Output of a DFT surrogate for real and hypothetical materials

According to ML-r2SCAN, Hf4CdC3 (space group P63/mmc) has an optical dielectric constant (imaginary part, 633 nm) of 14.5.
According to ML-r2SCAN, the tantalum gallium telluride Ta2GaTe (space group P63/mmc, hexagonal) has an optical dielectric constant (imaginary part, 633 nm) of 16.1.
According to ML-r2SCAN, Sr4La4MgAg2 intermetallic (space group R3m, rhombohedral) has an optical dielectric constant (imaginary part, 633 nm) of 13.0.
According to ML-r2SCAN, Mg4AsSbN2 (space group P-6m2, hexagonal) has an optical dielectric constant (imaginary part, 633 nm) of 4.8.
At the ML-r2SCAN level, La2Rh4Sn3Ti intermetallic (space group P-4m2, tetragonal) shows an optical dielectric constant (imaginary part, 633 nm) of 17.2.
At the ML-r2SCAN level, YPd6Sn4 intermetallic (space group P-6m2, hexagonal) shows an optical dielectric constant (imaginary part, 633 nm) of 16.3.
According to ML-r2SCAN, DySiGeRh2 (space group P4/nmm, tetragonal) has an optical dielectric constant (imaginary part, 633 nm) of 13.8.
According to ML-r2SCAN, CaLa2GaPd4 intermetallic (space group P-3m1, trigonal) has an optical dielectric constant (imaginary part, 633 nm) of 9.0.
According to ML-r2SCAN+rVV10, the strontium lanthanum bismuth antimonide Sr3LaBi2Sb6 (space group Pm-3n, cubic) has an optical dielectric constant (imaginary part, 633 nm) of 11.1.
According to ML-r2SCAN, MgAsN2 (space group R-3m, rhombohedral) has an optical dielectric constant (imaginary part, 633 nm) of 1.0.
At the ML-r2SCAN level, LaRhAuCr2 intermetallic (space group P4/nmm, tetragonal) shows an optical dielectric constant (imaginary part, 633 nm) of 19.6.
According to ML-r2SCAN, Al3NbGa12 (space group P4/mmm) has an optical dielectric constant (imaginary part, 633 nm) of 35.8.
At the ML-r2SCAN level, MnNb8 intermetallic (space group I4/mmm, tetragonal) shows an optical dielectric constant (imaginary part, 633 nm) of 23.8.
According to ML-r2SCAN, the indium molybdenum nitride InMoN2 (space group I-4m2, tetragonal) has an optical dielectric constant (imaginary part, 633 nm) of 8.1.
According to ML-r2SCAN, Zn4O3Ti (space group P4/mmm, tetragonal) has an optical dielectric constant (imaginary part, 633 nm) of 8.9.
At the ML-r2SCAN level, Sr2RuPt3Al4 intermetallic (space group Cm, monoclinic) shows an optical dielectric constant (imaginary part, 633 nm) of 17.5.